Learned estimates of DFT results for known or invented materials.

cubic V5Co3O16 in Fm-3m, #225 was studied in ML-r2SCAN+U, where its ΔHf equals -2.0 eV atom⁻¹.

1L-PdS2/ZrSiS was studied in ML-r2SCAN+rVV10, where its work of adhesion W_adh for rigid separation equals 0.3 J m⁻².

Within ML-r2SCAN+U, a neutral O vacancy in SrMnB2O5 in C2 (O-rich) is found to have an E_f of 6.0 eV.

Within an ML model of the bands' velocities (r2SCAN, with PBEsol's spin-orbit correction), ZrTiInN in P-3m1 is found to have a plasma energy ħω_p (r2SCAN) of 2.8 eV.

Sr3Co4Ge8 in Cmcm was studied in ML-r²SCAN, where its estimated energy band gap equals 0.0 eV.

Within ML-r2SCAN+rVV10, a-Ge12Si25Sb11Se52 (at.%) (remark: a learned potential made the glass) is found to have a Young modulus of 20 GPa.

Pb2FeNbO6 in R3 was studied in ML-r2SCAN+U, where its electron effective mass m* equals 10 mₑ.

Within ML-HSE06, triclinic Sr4SiGe3H32 in P-1, #2 is found to have an estimated energy band gap of 4.3 eV.

Within ML-r2SCAN+rVV10, a neutral fluorine monovacancy in orthorhombic PbAgLi9O3F9 in Pnma, #62 (in the fluorine-rich limit) is found to have an E_f of 3.5 eV.

Within ML-HSE06 + spin-orbit coupling, Si0.75Ge0.25/Si0.25Ge0.6875Sn0.0625 on InP(001) (remark: this method failed a lab check) is found to have a valence band discontinuity ΔEv (positive if higher in Si0.75Ge0.25) of -0.3 eV.

A neutral oxygen monovacancy in cubic TaCrRa2O6 in Fm-3m, #225 (in the oxygen-rich limit) was studied in ML-r²SCAN, where its E_f equals 6.0 eV.

TmSiB in P-6m2 was studied in ML-PBEsol (remark: 4f levels left out), where its estimated energy band gap equals 0.0 eV.